{"formula": "LaAsO4", "sg": "I41/amd", "case": "La migration by the vacancy mechanism, charge: 3, path: the easiest", "xc": "ML-r²SCAN on a learned potential's paths", "migration energy barrier [eV]": 2.03}
{"formula": "HfMg", "sg": "I41/amd", "case": "Mg migration by the vacancy mechanism, path: the easiest", "xc": "ML-r²SCAN on a learned potential's paths", "migration energy barrier [eV]": 0.42}
{"formula": "Mg2Ni4Ge2Se7S", "sg": "Immm, no. 71", "case": "migration of the Ni interstitial, ion charge: 1, path: the easiest", "xc": "ML-r²SCAN on a learned potential's paths", "migration energy barrier [eV]": 0.59}
{"formula": "BaMgF4", "sg": "Cmc21", "case": "Ba migration by the vacancy mechanism, charge: 2, path: the easiest", "xc": "ML-HSE06 on a learned potential's paths", "migration energy barrier [eV]": 1.80}